Machine-learning estimates, not calculations

Crystal; Theory; Remark; Work of separation [J/m²]
TbHg(110) [Pm-3m] deposited on TaC(100) [Fm-3m]; estimated r²SCAN+rVV10; -; 2.2
Ta5B6(010) [Cmmm] deposited on MgF2(100) [P4_2/mnm]; estimated r²SCAN+rVV10; this method failed a lab check: work of separation; 0.5
LaS(100) [Fm-3m] deposited on PdTe(10-10) [P6_3/mmc]; estimated r²SCAN+rVV10; -; 1.5
Ni(111) [Fm-3m] deposited on TlAlF4(001) [P4/mmm]; estimated r²SCAN+rVV10; this method failed a lab check: work of separation; 0.6
VP(10-10) [P6_3/mmc] deposited on TmOI(001) [P4/nmm]; estimated r²SCAN+rVV10; this method failed a lab check: work of separation; 0.2
Zr2Ni(211) [I4/mcm] deposited on Al(110) [Fm-3m]; estimated r²SCAN+rVV10; -; 3.5
BaMoO3(110) [Pm-3m] deposited on GeTe(100) [Fm-3m]; estimated r²SCAN+rVV10; this method failed a lab check: work of separation; 0.8
P4/mmm TaRu(101) on P63/mmc Mg(0001); estimated r²SCAN+rVV10; -; 2.6